Machine-learning estimates, not calculations

With estimated r2SCAN+rVV10, we obtain for Pm-3m VIr3(110) on P63/mmc La(0001) a work of interfacial separation of 4.44 J/m².

With estimated r2SCAN+rVV10, we obtain for a cubic VH$_2$(110)/tetragonal Mo$_2$N(101) junction a work of interfacial separation of 4.01 J/m².

Calculations on a cubic Cu$_3$Au(111)/tetragonal HgCdTe$_2$(001) [zincblende (100)] junction with estimated r2SCAN+rVV10 (remark: this method failed a lab check: work of separation) yield a work of interfacial separation of 1.04 J/m².

Calculations on R-3m PdCoO2(01-12) on Fm-3m CaF2(111) with estimated r2SCAN+rVV10 (remark: this method failed a lab check: work of separation) yield a work of interfacial separation of 0.66 J/m².

Calculations on a cubic Na(100)/tetragonal SrS$_2$(001) junction with estimated r2SCAN+rVV10 (remark: this method failed a lab check: work of separation) yield a work of interfacial separation of 1.99 J/m².

Calculations on a cubic Ni$_3$Ge(100)/trigonal Ta$_2$N(11$\bar{2}$$\bar{1}$) junction with estimated r2SCAN+rVV10 yield a work of interfacial separation of 4.93 J/m².

Calculations on a tetragonal Ta$_2$Se(001)/hexagonal AuSn(10$\bar{1}$1) junction with estimated r2SCAN+rVV10 yield a work of interfacial separation of 0.69 J/m².

Calculations on Pm-3m NiAl(111) on I41/amd TbVO4(100) with estimated r2SCAN+rVV10 (remark: this method failed a lab check: work of separation) yield a work of interfacial separation of 1.71 J/m².

Calculations on a tetragonal TiAl(001)/TiSi$_2$(001) (Cmcm) junction with estimated r2SCAN+rVV10 yield a work of interfacial separation of 4.54 J/m².

Calculations on a hexagonal WS$_2$(0001)/tetragonal AlInP$_2$(100) [zincblende (110)] junction with estimated r2SCAN+rVV10 yield a work of interfacial separation of 0.26 J/m².

With estimated r2SCAN+rVV10, we obtain for a monoclinic Ni$_3$Sn$_4$(001)/hexagonal La(0001) junction a work of interfacial separation of 2.49 J/m².

With estimated r2SCAN+rVV10, we obtain for a cubic LaMg(100)/tetragonal TaO$_2$(110) junction a work of interfacial separation of 2.34 J/m².